Neural-network predictions for real and hypothetical materials (not simulated directly).

(001)-oriented Cs5KTi2O7 surface (#4)
functional: ML-r2SCAN
VBM depth below vacuum: 3.09 eV

BaSrTl4O4 (#50)
functional: ML-HSE06
high-frequency relative permittivity: 5.92

Zn10Cd5Se9S6 (Cm)
functional: ML-r2SCAN+rVV10
bulk modulus B_0: 66 GPa

Ni9Ge (#123)
functional: ML-r2SCAN
shear modulus: 94 GPa

NiTe2 contact to 1L h-BN
functional: ML-r2SCAN+rVV10
unrelaxed W_sep: 0.25 J/m²

CuIn4O7 (Cmcm)
functional: ML-r2SCAN+U
remark: without LO-TO splitting
highest-frequency Γ mode without LO–TO splitting: 657 cm-1

AcSiSe3 (#148)
functional: ML-r2SCAN+rVV10
shear modulus: 13.4 GPa

CdZnGe2P4 (#82), In_Cd defect
functional: ML-HSE06
remark: further charges may be stable
ε(1+/0) − E_v: 1.83 eV

Co21Si2B6 (Fm-3m)
functional: ML-r2SCAN
plasma frequency: 2.65 eV

junction between InxAl1−xAs (x = 0.4375) and In0.1875Al0.5625Ga0.25As, strained to InP (001)
functional: ML-HSE06 + spin-orbit coupling
remark: this method failed a lab check
valence band offset (first layer relative to the second layer): -0.10 eV

a-La0.7Hf0.3O1.41N0.16/4H-SiC interface
functional: ML-r2SCAN with hybrid band edges
remark: a learned potential made the glass; this method failed a lab check
conduction band discontinuity (insulator relative to the semiconductor): 0.32 eV

In4SnTe4 (Pa-3)
functional: ML-HSEsol
high-frequency relative permittivity: 10.2

Ba7SrTi8O24 (#107), Al_Ti defect
functional: an ML model of the study of a defect (r2SCAN, against HSE06's band edges, with one trapped carrier's self-interaction removed)
remark: further charges may be stable
mid-gap defect formation energy in the most favourable chemical-potential limit: 0.13 eV

LaGaAl2O6 (C2/c), (100) surface
functional: ML-r2SCAN
VBM depth below vacuum: 6.67 eV

Zr3CdO (Cmcm), (021) surface
functional: ML-r2SCAN
E_surf: 1.64 J/m²

Na3AgO2 (#72), N_O defect
functional: ML-HSE06
remark: further charges may be stable
ε(0/1−) − E_v: 1.58 eV

TiV2H2IrO10 (#14)
functional: ML-r2SCAN+U and HSE06
ε_s: 14.5

(010)-oriented Ca3InSb3 surface (#62)
functional: ML-r2SCAN
E_surf: 0.59 J/m²

YIr2 deposited on SiGe(110)
functional: ML-r2SCAN with HSE06 band edges
remark: this method failed a lab check
electron injection barrier: 0.65 eV

Sr4MgO8 (#2)
functional: ML-r2SCAN
electron effective mass m*: 1.07 m0

PtCrTaO6 (#102)
functional: ML-r2SCAN+U
electron effective mass m*: 0.90 m0

Ba7ZrAlTe10 (#1)
functional: ML-r2SCAN+rVV10
electron effective mass m*: 3.4 m0

HfPt2Si2 (I4/mmm)
functional: ML-r2SCAN
electron-phonon resistivity at 300 K: 24.3 uOhm cm

(010)-oriented Y8Mg4Sc4Ti8Pd3 surface (#1)
functional: ML-r2SCAN
energy of fluorine adsorption with the regularized-restored SCAN (r²SCAN) functional: -3.35 eV

Li4Ca2MgGe2N6 (C2/m), N vacancy
functional: ML-r2SCAN with HSE06 band edges
remark: further charges may be stable
ε(1+/0) − E_v: 3.14 eV

Cs2MnSnCl6 (#75)
functional: ML-r2SCAN+rVV10
predicted E_gap: 2.54 eV

MgZrNi4 (#216)
functional: ML-r2SCAN, from the Fermi surface
average Drude plasma frequency: 3.10 eV

I4/mmm In(110) on Fd-3m ZnGa2O4(110)
functional: ML-r2SCAN+rVV10 with HSE06 band edges
remark: this method failed a lab check
electron injection barrier: 0.74 eV

amorphous Si67Mg33 oxide
functional: ML-HSE06
remark: a learned potential made the glass
predicted band gap (tail states included): 5.51 eV

ScTi2O5 (#9)
functional: ML-r2SCAN+U+rVV10 and HSE06
ε_s: 22.7

Mg7Sn5 (#12), Sn–Mg antisite pair, charge: 0
functional: ML-r2SCAN
E_f (close antisite pair): 0.64 eV

HfNi12C3O20 (#4)
functional: ML-PBEsol+U
ε_s: 11.0